Neural-network predictions for known or invented materials (not simulated directly):

Within ML-r2SCAN+rVV10 with HSE06 band edges, TiO<sub>2</sub>(100) (P4<sub>2</sub>/mnm) on RbBr(100) is found to have a valence offset (film less substrate) of -1.05 eV.
Within ML-r2SCAN+rVV10, Sr<sub>3</sub>Ti<sub>2</sub>O<sub>7</sub>(001) on top of FeS<sub>2</sub>(100) (remark: this method failed a lab check) is found to have a work of separation of 0.54 J/m².